According to ML-r²SCAN with HSE06's shift, amorphous Si43Nb41P16 oxide (remark: a learned potential made the glass; this method failed a lab check) has an estimated E<sub>Tauc</sub> of 4.50 eV.
According to ML-r²SCAN with HSE06's shift, amorphous Lu72Cu15Y13 oxynitride with 50% N (remark: a learned potential made the glass; this method failed a lab check) has an estimated E<sub>Tauc</sub> of 2.92 eV.
At the ML-r²SCAN with HSE06's shift level, amorphous Ge<sub>0.72</sub>Y<sub>0.22</sub>Ga<sub>0.06</sub>O<sub>1.86</sub> (remark: a learned potential made the glass; this method failed a lab check) shows an estimated E<sub>Tauc</sub> of 4.54 eV.
At the ML-r²SCAN with HSE06's shift level, amorphous Sr<sub>0.3</sub>Ta<sub>0.25</sub>Si<sub>0.25</sub>Zr<sub>0.2</sub>O<sub>1.825</sub> (remark: a learned potential made the glass; this method failed a lab check) shows an estimated E<sub>Tauc</sub> of 5.23 eV.
According to ML-r²SCAN with HSE06's shift, amorphous Ga<sub>0.6</sub>In<sub>0.26</sub>Zn<sub>0.14</sub>O<sub>1.43</sub> (remark: a learned potential made the glass; this method failed a lab check) has an estimated E<sub>Tauc</sub> of 2.67 eV.
At the ML-r²SCAN with HSE06's shift level, amorphous Si<sub>0.34</sub>Se<sub>0.49</sub>S<sub>0.17</sub> (remark: a learned potential made the glass; this method failed a lab check) shows an estimated E<sub>Tauc</sub> of 2.69 eV.
At the ML-r²SCAN with HSE06's shift level, amorphous W<sub>0.39</sub>S<sub>0.61</sub> (remark: a learned potential made the glass; this method failed a lab check) shows an estimated E<sub>Tauc</sub> of 2.35 eV.
According to ML-r²SCAN with HSE06's shift, amorphous Si<sub>0.14</sub>Sb<sub>0.16</sub>P<sub>0.24</sub>Te<sub>0.46</sub> (remark: a learned potential made the glass; this method failed a lab check) has an estimated E<sub>Tauc</sub> of 0.74 eV.
According to ML-r²SCAN with HSE06's shift, amorphous B<sub>0.5</sub>Ta<sub>0.23</sub>Al<sub>0.14</sub>Mg<sub>0.13</sub>O<sub>1.665</sub> (remark: a learned potential made the glass; this method failed a lab check) has an estimated E<sub>Tauc</sub> of 5.21 eV.
According to ML-r²SCAN with HSE06's shift, amorphous Zr<sub>0.49</sub>Si<sub>0.42</sub>Al<sub>0.09</sub>O<sub>1.955</sub> (remark: a learned potential made the glass; this method failed a lab check) has an estimated E<sub>Tauc</sub> of 5.51 eV.
At the ML-r²SCAN with HSE06's shift level, amorphous SiZnO<sub>x</sub>N<sub>y</sub> (Si:Zn = 55:45, O:N = 95:5) (remark: a learned potential made the glass; this method failed a lab check) shows an estimated E<sub>Tauc</sub> of 4.26 eV.
At the ML-r²SCAN with HSE06's shift level, amorphous Mg72Hf28 oxide (remark: a learned potential made the glass; this method failed a lab check) shows an estimated E<sub>Tauc</sub> of 5.21 eV.
At the ML-r²SCAN with HSE06's shift level, amorphous Hf43Si25Al20Ti12 oxide (remark: a learned potential made the glass; this method failed a lab check) shows an estimated E<sub>Tauc</sub> of 4.42 eV.
According to ML-r²SCAN with HSE06's shift, amorphous As<sub>0.17</sub>Te<sub>0.16</sub>Se<sub>0.33</sub>S<sub>0.34</sub> (remark: a learned potential made the glass; this method failed a lab check) has an estimated E<sub>Tauc</sub> of 1.22 eV.
At the ML-r²SCAN with HSE06's shift level, amorphous Al34Hf33Y20Si13 oxide (remark: a learned potential made the glass; this method failed a lab check) shows an estimated E<sub>Tauc</sub> of 5.85 eV.
At the ML-r²SCAN with HSE06's shift level, amorphous Sb<sub>0.31</sub>Te<sub>0.13</sub>Se<sub>0.29</sub>S<sub>0.27</sub> (remark: a learned potential made the glass; this method failed a lab check) shows an estimated E<sub>Tauc</sub> of 1.17 eV.
According to ML-r²SCAN with HSE06's shift, amorphous Si59K41 oxide (remark: a learned potential made the glass; this method failed a lab check) has an estimated E<sub>Tauc</sub> of 5.75 eV.
At the ML-r²SCAN with HSE06's shift level, amorphous Ge60Te35Se5 (remark: a learned potential made the glass; this method failed a lab check) shows an estimated E<sub>Tauc</sub> of 0.34 eV.
According to ML-r²SCAN with HSE06's shift, amorphous Ta49Si26Y25 oxide (remark: a learned potential made the glass; this method failed a lab check) has an estimated E<sub>Tauc</sub> of 5.03 eV.
At the ML-r²SCAN with HSE06's shift level, amorphous AlSiCaO<sub>x</sub>N<sub>y</sub> (Al:Si:Ca = 63:31:6, O:N = 57:43) (remark: a learned potential made the glass; this method failed a lab check) shows an estimated E<sub>Tauc</sub> of 4.85 eV.
According to ML-r²SCAN with HSE06's shift, amorphous Hf56W40Se4 oxide (remark: a learned potential made the glass; this method failed a lab check) has an estimated E<sub>Tauc</sub> of 4.18 eV.
According to ML-r²SCAN with HSE06's shift, amorphous Ge<sub>0.47</sub>Sb<sub>0.19</sub>Te<sub>0.34</sub> (remark: a learned potential made the glass; this method failed a lab check) has an estimated E<sub>Tauc</sub> of 0.32 eV.
According to ML-r²SCAN with HSE06's shift, amorphous Hf63Y22Lu15 oxide (remark: a learned potential made the glass; this method failed a lab check) has an estimated E<sub>Tauc</sub> of 5.48 eV.
According to ML-r²SCAN with HSE06's shift, amorphous Mo73Al27 oxide (remark: a learned potential made the glass; this method failed a lab check) has an estimated E<sub>Tauc</sub> of 4.08 eV.
According to ML-r²SCAN with HSE06's shift, amorphous SiCaAlO<sub>x</sub>N<sub>y</sub> (Si:Ca:Al = 66:24:10, O:N = 63:37) (remark: a learned potential made the glass; this method failed a lab check) has an estimated E<sub>Tauc</sub> of 5.31 eV.
At the ML-r²SCAN with HSE06's shift level, amorphous Al<sub>0.52</sub>Ca<sub>0.48</sub>O<sub>1.26</sub> (remark: a learned potential made the glass; this method failed a lab check) shows an estimated E<sub>Tauc</sub> of 5.28 eV.
At the ML-r²SCAN with HSE06's shift level, amorphous Si78N22 oxynitride with 70% N (remark: a learned potential made the glass; this method failed a lab check) shows an estimated E<sub>Tauc</sub> of 4.43 eV.
At the ML-r²SCAN with HSE06's shift level, amorphous Si<sub>0.69</sub>La<sub>0.26</sub>Y<sub>0.05</sub>O<sub>1.845</sub> (remark: a learned potential made the glass; this method failed a lab check) shows an estimated E<sub>Tauc</sub> of 6.54 eV.
At the ML-r²SCAN with HSE06's shift level, amorphous Si37N34Ge17Y12 oxide (remark: a learned potential made the glass; this method failed a lab check) shows an estimated E<sub>Tauc</sub> of 4.95 eV.
At the ML-r²SCAN with HSE06's shift level, amorphous Sn<sub>0.25</sub>Ag<sub>0.12</sub>Te<sub>0.28</sub>S<sub>0.35</sub> (remark: a learned potential made the glass; this method failed a lab check) shows an estimated E<sub>Tauc</sub> of 0.53 eV.
According to ML-r²SCAN with HSE06's shift, amorphous Bi64Se36 (remark: a learned potential made the glass; this method failed a lab check) has an estimated E<sub>Tauc</sub> of 0.80 eV.
At the ML-r²SCAN with HSE06's shift level, amorphous Ta74Lu19S7 oxide (remark: a learned potential made the glass; this method failed a lab check) shows an estimated E<sub>Tauc</sub> of 4.74 eV.